Surrogate-model predictions for materials that may not exist:

Task: estimate the ML-r2SCAN with HSE06 band edges result for ZrNi2Ga on ZnO(000-1) (remark: this method failed a lab check).
Answer: n-type Schottky barrier 0.10 eV